Read every value below as a machine-learned estimate of what the stated method would give, not as a calculation or measurement. Some random noise has been added.

The entry for a defect pair in SiGe, ordered as zinc blende (the real alloy is random) with Fe substituting for Ge next to the C_Ge substitutional defect records the estimated HSE06 neutral complex binding energy as 0.3 eV.
At the estimated r2SCAN level, the dopant segregation energy (best interface site relative to the semiconductor interior, negative if the interface is preferred) for an interstitial Ag atom at the Ca5Ge3 (relaxed from COD 1525750)/Si(001) interface (remark: an idealized interface) is -2.0 eV.
Next is Ni at an interstitial site at the plane of contact between Nb5Si3 and Ge(111) (remark: an idealized interface), where estimated r2SCAN puts the interfacial segregation energy (energy at the preferred interface site, taking the semiconductor interior as zero) at -2.1 eV.
Density functional theory with estimated r2SCAN puts the segregation energy (final minus initial energy as the dopant leaves the semiconductor interior for the best interface site) for S at an interstitial site at the plane of contact between amorphous CaO and Si(001) (remark: an idealized interface; a learned potential made the glass) at -1.95 eV.
The estimated r2SCAN segregation energy (best interface site versus semiconductor bulk, negative values favour pile-up) for an interface between amorphous ScTaO4 and Si(001) containing an interstitial B atom (remark: an idealized interface; a learned potential made the glass) is -3.5 eV.
